Throughout this document, values are a machine-learned model's estimates of what the named functional would produce, not calculations or measurements. Some random noise has been added.

According to surrogate r2SCAN+rVV10, the work of separation (relaxed separated slabs minus the joined interface, per unit area, with the impurity on its preferred side) for an overlayer of RuAl(110) on aluminium diboride-type YB2(10-11) with a sheet density of 9.5e14 S atoms per cm² at the buried interface (remark: this method has passed no lab check, and failed one on pairs that react) equals 1.95 J/m².
For the bulk-to-interface segregation energy for the Nb interstitial at an interface site in the Er/Si(110) stack (remark: an idealized interface), the surrogate r2SCAN value is -2.7 eV.
The surrogate r2SCAN prediction for the segregation energy (minimum dopant energy over interface sites minus its energy within the semiconductor) of the TiSi2/SiGe(110) interface with one B atom in an interstitial position (remark: an idealized interface) is -3.73 eV.
The value we adopt for the surrogate HSE06 binding energy (neutral pair relative to its separate neutral parts, positive if bound) of germanium with Na substituting for Ge sitting right next to one vanadium atom in an interstitial position is about 2.6 eV.
For an extra Cu atom between lattice sites paired with the Pd-on-In substitution at nearest-neighbour distance in InGaAs2 (remark: all defects neutral), the surrogate HSE06 defect-defect binding energy is 0.7 eV.
Surrogate r2SCAN solute segregation energy (energy with the dopant at its preferred interface site less that with it in the semiconductor) for Se substituting for Si at an interface site in the Ca/Si(001) stack (remark: an idealized interface): -5.0 eV.
Based on surrogate HSE06, the binding energy (drop in energy from two distant neutral defects to one neutral pair) for Mn substituting for Ge in the first coordination shell of a single Bi atom replacing O in GeO2 (P42/mnm) is estimated at 1.9 eV.
